Learned estimates of DFT results for possibly hypothetical materials (not calculations).

As8K8Ni3Rh [P6_3/mmc, #194] | ML-r2SCAN+rVV10 | vibrational free energy F_vib at T = 200 K -6.5 meV atom⁻¹
AuSi2Ta [Pnma, #62] | ML-r2SCAN meta-GGA | vibrational free energy F_vib at T = 200 K 18.6 meV atom⁻¹